Ba<sub>5</sub>O<sub>4</sub>(OH)<sub>2</sub> (space group P-3m1) by ML-r2SCAN+rVV10 → hole eff. mass 2.72 mₑ
ZnCl<sub>2</sub> (space group P4<sub>2</sub>/mnm), Zn vacancy diffusion, ion charge: 2, path: the easiest by ML-r2SCAN on a learned potential's paths → migration energy ΔE<sub>m</sub> 0.69 eV
K2CeCu2S4 (space group C2/m) by ML-r2SCAN and r2SCAN+rVV10 → total (electronic + ionic) dielectric constant 12.9
Na<sub>2</sub>AgTe<sub>2</sub>AsS<sub>2</sub> (space group P-1) by ML-r2SCAN+rVV10 → Tr(κ<sub>L</sub>)/3 of the isotopically pure material at 300 K (BTE, r2SCAN functional) 0.44 W/(m K)
junction between Ge<sub>1−x</sub>Sn<sub>x</sub> (x = 0.0625) and Ge<sub>1−x</sub>Sn<sub>x</sub> (x = 0.03125) grown on Si(001) by ML-HSE06 + SOC (remark: this method failed a lab check) → barrier height for electrons going from the first layer to the second layer 0.01 eV
TiP (space group P63/mmc) by ML-DFT (r2SCAN) → mean linear CTE at 300 K 8.3 ×10⁻⁶ K⁻¹
In<sub>2</sub>W<sub>3</sub>O<sub>12</sub> (space group Pbcn), antisite In on the W sublattice (In<sub>W</sub>) by ML-r2SCAN with HSE06 band edges (remark: further charges may be stable) → E(0/-1) - E<sub>VBM</sub> 3.05 eV
RbNiAs<sub>4</sub>Au<sub>3</sub>O<sub>16</sub> (space group R-3) by ML-r2SCAN+U → hole eff. mass 7.9 mₑ